Estimated by a model fitted to DFT

| Compound | Functional | Remark | Ideal work of separation [J m-2] |
|---|---|---|---|
| Co2MnGa(111) on a Hf2Si(211) substrate | ML-predicted r2SCAN+rVV10 | - | 4.5 |
| Ti5Se4(100) on a ZnAl2S4(110) substrate | ML-predicted r2SCAN+rVV10 | this method failed a lab check: work of separation | 0.6 |
| MoP(10-10) on a BaPd(111) substrate | ML-predicted r2SCAN+rVV10 | - | 2.2 |
| LaNi2(110) on a Sr3SiO(100) substrate | ML-predicted r2SCAN+rVV10 | this method failed a lab check: work of separation | 1.5 |
| P63/mmc K3Bi(0001) on P63/mmc InSe(0001) | ML-predicted r2SCAN+rVV10 | - | 0.3 |
| PrH2(111) on a Fe(111) substrate | ML-predicted r2SCAN+rVV10 | - | 3.1 |
| SrNbO3(100) on an AlInN2(100) [wurtzite (11-20)] substrate | ML-predicted r2SCAN+rVV10 | this method failed a lab check: work of separation | 2 |
| Fe3O4(111) on a MgSiAs2(100) substrate | ML-predicted r2SCAN+rVV10 | this method failed a lab check: work of separation | 1.8 |